Surrogate-model predictions

4H-SiC, nearest-neighbor pair of a P_C substitution and As at a C site; surrogate HSE06; binding energy of the neutral pair: -0.5 eV